Na6SrHfAg2O7 (I-4)
functional: ML-r2SCANh
total magnetic moment per atom: 0.00 μB per atom